Approximate values from a learned model for possibly hypothetical materials

SmCo2P2 in Pnma
functional: ML-DFT-r2SCAN
bulk modulus B: 156 GPa

orthorhombic Ni2CoUY3CsC9 in Pmn2_1
functional: ML-DFT-r2SCAN
bulk modulus B: 99 GPa